Estimates only: a machine-learned model predicted what each named method would give, and no value below is a calculation or measurement. Some random noise has been added.

With the estimated r²SCAN+rVV10 functional, the relaxed interfacial work of separation for the Al(111)/Nb-terminated aluminium diboride-structured NbB2(0001) interface with oxygen at a coverage of 0.44 ML (remark: this method has passed no lab check, and failed one on pairs that react) works out to 1.8 J m-2.
What does estimated r²SCAN give for the work of separation after relaxation of the interface between TiN(001) and Hf-terminated orthorhombic perovskite-structured SrHfO3(101) containing 1.1e15 chlorine atoms per square centimetre (remark: not checked against measurements)? 0.2 J m-2.
In the estimated HSE06 description of the platinum-antimony pair (PtSi–SbGe) in zinc-blende SiGe (F-43m, alloy in an ordered configuration), the binding energy (positive if they attract) (between neutral defects) is 1.5 eV.
The minimum segregation energy (interface minus semiconductor interior, at the most favourable site) that estimated r²SCAN assigns to the B_i defect sitting between the TiB2 (AlB2 type) film and the Si(111) surface (remark: an idealized interface) is about -2.97 eV.
Turning to an interface holding hydrogen at 13.1 atoms per nm² between Ru(0001) and HfO2(001) (tetragonal zirconia type) (remark: not checked against measurements), the estimated r²SCAN impurity-modified work of separation amounts to about 0.2 J m-2.
Estimated HSE06 pair binding energy (energy of the isolated neutral defects minus that of the neutral pair) for a pair of adjacent defects in ML WS2 comprising the hydrogen-on-S substitution and an added manganese atom on top of the layer: about 2.4 eV.
Using estimated r²SCAN+rVV10, we find that the relaxed separation work (lower of the values for leaving the impurity on the film or on the substrate) for Cu(111) in contact with B-terminated aluminium diboride-structured TaB2(0001) across an interface containing 13.5 atoms of carbon per square nanometre (remark: this method has passed no lab check, and failed one on pairs that react) is 1.20 J m-2.
Estimated HSE06 | the gold-bromine pair (Au(La)–Br(O)) in rhombohedral AlLaO3 (No. 167) | binding energy (positive if they attract) (between neutral defects) | 5.55 eV
Going by estimated r²SCAN, the dopant segregation energy (positive if the dopant prefers the semiconductor interior to every interface site) for interstitial nitrogen at the SiGe(100) face beneath a layer of Ti (hcp) (remark: an idealized interface) should be -2.6 eV.
